ML-r2SCAN meta-GGA predicts that Zr3Cr on amorphous SiO2 (remark: a learned potential made the glass; this method failed a lab check) has an effective metal work function of 3.6 eV. an ML model of a dielectric-dependent hybrid with spin–orbit coupling predicts that the Ba₀.₅Pb₀.₅Hf₀.₂₅Sn₀.₇₅O₃–NaSbO₃ heterointerface on SrTiO₃(001) (remark: this method failed a lab check) has a VBO (Ba₀.₅Pb₀.₅Hf₀.₂₅Sn₀.₇₅O₃ − NaSbO₃) of 1.1 eV. ML-r2SCAN meta-GGA gives CuAlCrO6 (P42nm) an unscreened plasma frequency of 0.6 eV. ML-r2SCAN meta-GGA predicts that Pb₄Mn₂TaFeO₁₁F (I4₁md) has a bulk elastic modulus of 104 GPa. ML-HSE06 hybrid DFT gives Ca₄Al₂(SeO₃)(OH)₁₂·5H₂O (P1) an estimated E_g of 5.9 eV. ML-r2SCAN meta-GGA predicts that Sr3Ti2O7 (F-43m) has an isotopically pure average lattice thermal conductivity at 300 K (r2SCAN, BTE) of 3 W m-1 K-1. ML-r2SCAN meta-GGA gives the strontium calcium tin nitride SrCa₃SnN₄ (I4/mmm) an electronic contribution to the dielectric constant of 5.8. ML-r2SCAN meta-GGA predicts that non-crystalline Si₀.₅₄Mg₀.₃₄Ti₀.₁₂O₁.₆₆ (remark: a learned potential made the glass) has an estimated bandgap with tail states of 3.2 eV.